# Neural-network predictions for known or invented materials (not first-principles results)

ML-r²SCAN+U run on lithium iron tin oxide Li4FeSnO6 (C2, #5) finished: predicted band gap = 0.50 eV
ML-r²SCAN+rVV10 run on monolayer SnSe2 on Ru(10-11) finished: work per unit area to rigidly separate the interface = 6.02 J m-2
ML-DFT (r2SCAN) run on amorphous Al0.67Nb0.33Ox (remark: a learned potential made the glass) finished: static relative permittivity = 13.0
ML-r²SCAN+rVV10 run on rubidium iron sulfide RbFeS2 (C2/c, #15) (remark: without LO-TO splitting) finished: highest Γ-point phonon frequency = 394 cm^-1
ML-r²SCAN with HSE06's shift run on amorphous Hf0.6Sc0.4Ox (remark: a learned potential made the glass; this method failed a lab check) finished: predicted E_Tauc = 5.44 eV
ML-r²SCAN+U+rVV10 run on MnF3ScIn3O12 (Pmma, #51) finished: bulk modulus B = 152 GPa
ML-HSE06 + spin-orbit coupling run on InxGa1−xAs (x = 0.8125)/In0.75Al0.25As0.375P0.625 heterojunction, strained to InP (001) (remark: this method failed a lab check) finished: conduction band step from In0.8125Ga0.1875As to In0.75Al0.25As0.375P0.625 = 0.59 eV
an ML model of the study of adsorption in HSE06+D4 (starting from r²SCAN's structures) run on intermetallic BaSr3Mg (20-1) surface (C2/m, #12) finished: E_ads of OH (HSE06+D4) = -2.40 eV
ML-DFT (r2SCAN) run on HfTi3GaN3 (Pmmn) finished: bulk modulus B = 212 GPa
ML-DFT (r2SCAN) run on YbPdCu4 (F-43m), (110) surface finished: surface energy per unit area = 1.54 J m-2
ML-hybrid DFT (HSE06) run on Y8SiTe4S3 (P3m1, #156) finished: predicted band gap = 0.00 eV
ML-DFT (r2SCAN) run on aluminum niobium oxide AlNbO4 (C2/m, #12), Al/Nb site exchange, charge: 0 finished: E_f (close antisite pair) = 1.71 eV
ML-HSE06 + spin-orbit coupling run on Al0.25Ga0.75As/GaAs0.125P0.875 on GaAs(001) (remark: this method failed a lab check) finished: valence band step from GaAs0.125P0.875 to Al0.25Ga0.75As = 0.09 eV
ML-r²SCAN+rVV10 run on C3H9N3O3 (10-2) surface (P-1, #2) finished: E_vac − E_VBM = 6.07 eV
ML-r²SCAN+rVV10 run on lanthanum tin antimonide La3SnSb (Cmmm, #65) finished: intraband plasma frequency = 1.87 eV
ML-DFT (r2SCAN) run on intermetallic Ti5Ga (151) surface (Cmmm, #65) finished: E_vac − EF = 3.99 eV
ML-r²SCAN+rVV10 run on amorphous Fe78Ti11B11 oxynitride with 5% N (remark: a learned potential made the glass) finished: ΔE_form = -2.15 eV atom⁻¹
ML-DFT (r2SCAN) run on ZnO(000-1) covered by LaRh3 finished: interfacial energy = -1.91 J m-2
ML-r²SCAN with HSE06 band edges run on strontium rhodium tantalum oxide Sr4RhTaO8 (Cmmm, #65), arsenic at the oxygen position (remark: further charges may be stable) finished: ε(0/−) − Ev = 1.47 eV
ML-DFT (r2SCAN) run on strontium calcium indium oxide Sr2CaIn6O12 (Cm, #8) finished: predicted band gap = 2.28 eV
ML-r²SCAN+rVV10 run on cubic TiRu(111)/cubic Si(100), lattice match 2 (remark: this method failed a lab check) finished: separation work = 4.34 J m-2
ML-DFT (r2SCAN) run on Er2SnCd (P21/m) finished: formation energy = -0.59 eV atom⁻¹
ML-r²SCAN+rVV10 with HSE06 band edges run on bcc Cs(100) on a tetragonal BaTiO3(100) substrate (remark: this method failed a lab check) finished: n-type SBH = 0.04 eV
ML-r²SCAN+rVV10 with HSE06 band edges run on cubic LaRh2(110) on a cubic GeTe(100) substrate (remark: this method failed a lab check) finished: n-type SBH = 0.44 eV